Estimated by a model fitted to DFT

When niobium replacing a cadmium atom next to substitutional scandium on the cadmium sublattice in zinc-blende CdTe (space group F-43m) is calculated with surrogate HSE06, the association energy for Nb_Cd(0) + Sc_Cd(+1) → Nb_Cd–Sc_Cd(+1) is 0.05 eV.
When the B_Zr-F_O complex in monoclinic ZrO2 (space group P21/c) is calculated with ML-HSE06, the E_B (neutral) is 4.81 eV.
We ran surrogate HSE06 on the nearest-neighbour configuration of C occupying one N site and the Cl_O substitutional defect in Si2N2O (space group Cmc21) and found that its reaction energy gain for C_N(-1) + Cl_O(-1) → C_N–Cl_O(-2) is -0.35 eV.
We ran surrogate HSE06 on a single Ga atom replacing Si directly beside the Mg-on-C substitution in 4H-SiC (space group P63mc) (remark: shallow levels aren't counted) and found that its +1/0 level relative to the VBM is 1.15 eV.
We ran estimated r2SCAN on Ge interstitial, q = -2 in HfSiO4 (space group I41/amd) (zircon-type) and found that its migration barrier is 0.77 eV.
We ran ML-estimated HSE06 on a W atom occupying a Ga site beside Be at a Ga site in β-Ga2O3 and found that its binding energy (positive if they attract) (between neutral defects) is 2.86 eV.
We ran ML-r2SCAN on the I interstitial, q = -1 in Al2O3 (θ-phase) and found that its long-range migration barrier is 1.07 eV.
We ran ML-estimated HSE06 on one P atom in place of a host Si atom immediately neighbouring the Cr interstitial in silicon and found that its binding energy, neutral complex from neutral partners is 0.16 eV.
We ran surrogate HSE06 on Mg on the Si site next to substitutional Sc on the Si sublattice in β-Si3N4 and found that its binding energy of the pair in charge state 0 is 0.87 eV.
When vanadium hopping between interstitial positions in α-quartz silica (+1 charge state) is calculated with surrogate r²SCAN, the migration barrier is 0.41 eV.
We ran surrogate r2SCAN on Mo hopping via vacancies in ZnO (space group P63mc) (wurtzite, on Zn's site, paired with a vacancy of Zn, charge -1) and found that its migration barrier is 1.45 eV.
When the nearest-neighbour pair of Mo on the W sublattice and the I_Se substitutional defect in 2H-WSe2 is calculated with ML-HSE06, the charge-neutral pair binding energy is -0.05 eV.
When a Mn_Zn substitution beside an iron atom occupying a zinc site in zinc-blende ZnSe is calculated with surrogate HSE06 (remark: shallow levels aren't counted), the energy of the +1/0 transition above the valence band top is 0.36 eV.
We ran ML-r2SCAN on Ni migration by the vacancy mechanism in In2O3 (space group Ia-3) (bixbyite, on In's site, paired with a vacancy of In, charge +4) and found that its energy barrier for diffusion (excluding formation) is 2.84 eV.
We ran ML-estimated HSE06 on one N atom in an interstitial position with Te occupying one O site as its nearest neighbour in monoclinic HfO2 (remark: shallow levels aren't counted) and found that its depth of the +3/+1 level below the CBM is 3.82 eV.
When B occupying one Sn site paired with Na on the Sn sublattice at nearest-neighbour distance in rutile SnO2 is calculated with ML-HSE06, the binding energy (positive if they attract) (B_Sn(-1) + Na_Sn(-2) → B_Sn–Na_Sn(-3)) is 0.43 eV.